| Crystal | Space group | Theory | Modulus of rigidity (G) [GPa] |
|---|---|---|---|
| C<sub>12</sub>H<sub>32</sub>Br<sub>2</sub>CuO<sub>10</sub> | P-1, no. 2 | ML-r2SCAN+rVV10 | 6.6 |
| RbScO2 | I-42d | ML-DFT (r2SCAN) | 18.9 |